Surrogate-model predictions

silicon, Co_i defect and the Cu interstitial on neighbouring sites; ML-HSE06; pair binding energy (Co_i(0) + Cu_i(0) → Co_i–Cu_i(0)) 0.64 eV
rutile GeO2, nearest-neighbor pair of a Ti_Ge substitution and substitutional carbon on the germanium sublattice; ML-HSE06; binding energy (positive if they attract) (Fermi level at the conduction band's bottom) 0.22 eV
cubic BN, La_B substitution beside beryllium substituting for boron; ML-estimated HSE06; binding energy (positive if they attract) (Be_B(-1) + La_B(+1) → Be_B–La_B(0)) 1.06 eV
zinc-blende GaP, substitutional Si on the Ga site and the F interstitial on neighbouring sites; estimated HSE06; energy released by the reaction Si_Ga(+1) + F_i(-1) → Si_Ga–F_i(0) 0.57 eV
cubic Sc2O3 (Ia-3), Sb_Sc substitutional defect paired with Zr occupying one Sc site at nearest-neighbour distance; ML-estimated HSE06; charge-conserving binding energy for Sb_Sc(+2) + Zr_Sc(+1) → Sb_Sc–Zr_Sc(+3) -0.38 eV
orthorhombic Si2N2O, C on N's site next to Hf on Si's site; ML-HSE06; binding energy (positive if they attract) (between neutral defects) -0.36 eV
alpha-CaF2, B_Ca-Co_i complex; estimated HSE06; charge-conserving binding energy for B_Ca(-1) + Co_i(-1) → B_Ca–Co_i(-2) 1.97 eV
α-quartz SiO2, first-neighbour pair formed by one P atom in place of a host Si atom and the Li interstitial; surrogate HSE06; Fermi-level-dependent binding energy at the conduction band's bottom 0.44 eV
monoclinic ZrO2 (P21/c), W on Zr's site next to interstitial Cr; ML-estimated HSE06; binding energy (positive if they attract) (W_Zr(-1) + Cr_i(-1) → W_Zr–Cr_i(-2)) 0.87 eV
2H-MoS2 (P63/mmc), Re_Mo substitutional defect immediately neighbouring Li at a site normally held by Mo; ML-HSE06; energy released by the reaction Li_Mo(-3) + Re_Mo(+1) → Li_Mo–Re_Mo(-2) 1.38 eV
α-Al2O3, As on Al's site next to La on Al's site; ML-estimated HSE06; binding energy (attraction positive) for As_Al(+2) + La_Al(0) → As_Al–La_Al(+2) 0.45 eV
C (Fd-3m), 1NN complex of a single S atom replacing C with the Li_i defect; ML-HSE06; binding energy associated with S_C(+2) + Li_i(+1) → S_C–Li_i(+3) -2.17 eV
CuAu-I ordered InGaAs2 (P-4m2), nearest-neighbour configuration of Y substituting for Ga and the Be_Ga substitutional defect, an ordered alloy; estimated HSE06; binding energy for Be_Ga(-1) + Y_Ga(0) → Be_Ga–Y_Ga(-1) 0.12 eV
InGaZnO4 (P2/m), complex of a sulfur atom occupying an oxygen site and a gallium atom at an interstitial site, an ordered alloy; estimated HSE06; fixed-charge binding energy (q = +1) 0.32 eV
2H-AlN, Te on N's site next to Zn on Al's site; estimated HSE06; binding energy for all-neutral constituents 5.57 eV
ferroelectric orthorhombic HfO2, nearest-neighbor pair of an extra, interstitial Na atom and Sn at a Hf site; ML-HSE06; neutral binding energy 1.18 eV
rutile SnO2 (P42/mnm), one La atom in place of a host Sn atom immediately neighbouring one Sb atom in place of a host Sn atom; ML-predicted HSE06; charge-conserving binding energy for La_Sn(-1) + Sb_Sn(+1) → La_Sn–Sb_Sn(0) 0.56 eV
4H-SiC, Br replacing a Si atom next to Cl substituting for C; estimated HSE06; complex binding energy for total charge 0 2.77 eV
β-Si3N4, first-neighbour pair formed by a vacancy left by a missing N atom and a single N vacancy; estimated HSE06; binding energy (positive if they attract) (v_N(0) + v_N(0) → v_N–v_N(0)) 1.67 eV
β-Ga2O3, substitutional C on the Ga site as a nearest neighbour of substitutional Li on the Ga site; surrogate HSE06; complex binding energy with E_F at mid-gap 1.4 eV
zinc-blende ZnTe, Cu_Zn-N_Te pair; surrogate HSE06; binding energy (positive if they attract) (between neutral defects) 0.08 eV
zinc-blende BAs, nearest-neighbour pair of the Lu_B substitutional defect and one Si atom in place of a host B atom; estimated HSE06; binding energy for E_F pinned at mid-gap -0.04 eV
Hf0.5Zr0.5O2 in hafnia's polar orthorhombic form, with Hf and Zr in alternate (001) planes, silicon on the zirconium site beside a manganese atom occupying a zirconium site; ML-estimated HSE06; energy released by the reaction Mn_Zr(+1) + Si_Zr(+1) → Mn_Zr–Si_Zr(+2) 0.37 eV
bulk 2H-WS2, vacancy left by a missing S atom as a nearest neighbour of La substituting for W; ML-predicted HSE06; binding energy (attraction positive) for La_W(-2) + v_S(0) → La_W–v_S(-2) 0.9 eV
alpha-GaN, substitutional Cl on the N site with the Ta_Ga substitutional defect as its nearest neighbour; ML-HSE06; charge-conserving binding energy for Cl_N(0) + Ta_Ga(+1) → Cl_N–Ta_Ga(+1) 0.69 eV
bixbyite In2O3 (Ia-3), Be at an In site next to Sn at an In site; ML-predicted HSE06; binding energy of the complex formed via Be_In(0) + Sn_In(+1) → Be_In–Sn_In(+1) 0.15 eV
zinc-blende SiGe (F-43m), Cd on Si's site next to N on Si's site, an ordered alloy; ML-HSE06; binding energy of the -1 complex 0.95 eV
rutile TiO2, Si_Ti-V_Ti pair; ML-estimated HSE06; pair binding energy (Si_Ti(0) + v_Ti(0) → Si_Ti–v_Ti(0)) 0.31 eV
zinc-blende ZnS, nearest-neighbor pair of a zirconium atom occupying a zinc site and beryllium in place of one zinc atom; ML-predicted HSE06; binding energy for all-neutral constituents 0.21 eV
cubic GaAs, F on the As sublattice next to the H interstitial; ML-predicted HSE06; binding energy of the pair in charge state +1 1.96 eV
wurtzite BeO, C on Be's site next to Ti on Be's site; surrogate HSE06; pair binding energy (C_Be(0) + Ti_Be(+1) → C_Be–Ti_Be(+1)) 1.23 eV